Output of a DFT surrogate for possibly hypothetical materials:

Formula & Method & Remark & Barrier height for electrons going from the first layer to the second layer [eV] \\
\hline
Ge–Cd$_{0.3125}$Mg$_{0.6875}$S heterointerface, pseudomorphic on InP(001) & ML-HSE06 + spin-orbit coupling & this method failed a lab check & 0.5 \\
Ge–In$_{0.0625}$Al$_{0.9375}$P$_{0.5625}$Sb$_{0.4375}$ heterointerface, pseudomorphic on GaAs(001) & ML-HSE06 + spin-orbit coupling & this method failed a lab check & -0.2 \\
In0.0625Al0.9375As0.5P0.5/Cd0.25Mg0.75S0.75Se0.25 on GaP(001) & ML-HSE06 + spin-orbit coupling & this method failed a lab check & 0.1 \\
In$_{0.8125}$Ga$_{0.1875}$As$_{0.6875}$P$_{0.3125}$–AlAs$_{0.625}$Sb$_{0.375}$ heterointerface, pseudomorphic on InP(110) & ML-HSE06 + spin-orbit coupling & this method failed a lab check & 0.8 \\
GaSb–InAs$_{0.125}$P$_{0.875}$ heterointerface, pseudomorphic on Al$_{0.9375}$Ga$_{0.0625}$Sb(001) & ML-HSE06 + spin-orbit coupling & this method failed a lab check & -0.4 \\
AlAs$_{0.3125}$Sb$_{0.6875}$–In$_{0.0625}$Al$_{0.9375}$As$_{0.875}$Sb$_{0.125}$ heterointerface, pseudomorphic on InP(001) & ML-HSE06 + spin-orbit coupling & this method failed a lab check & -0.2 \\
CdSe/Cd0.4375Mg0.5625Se on Al0.8125Ga0.1875Sb(001) & ML-HSE06 + spin-orbit coupling & this method failed a lab check & 0.7 \\
InAs/In0.6875Al0.3125P on InP(110) & ML-HSE06 + spin-orbit coupling & this method failed a lab check & 0.7 \\